{"formula": "La6NiSb2", "sg": "P-62m, No. 189", "xc": "ML-r2SCAN meta-GGA", "log moment slope with log volume": 4.66}